Crystal	Symmetry	Theory	r2SCAN high-frequency relative permittivity
Tl2Cu2Te7Se	P2_1	ML-r2SCAN	18